Machine-learning estimates, not calculations

Formula	Space group	System	Method	Remark	Result
quartz (silica)	P3221	Te–Ba complex (Te_O–Ba_Si)	ML-estimated HSE06	shallow levels aren't counted	transition level above valence band (+1/0) 2.79 eV
monoclinic hafnium oxide	-	O–Mn complex (O_i–Mn_Hf)	ML-predicted HSE06	shallow levels aren't counted	transition level above valence band (-3/-4) 3.53 eV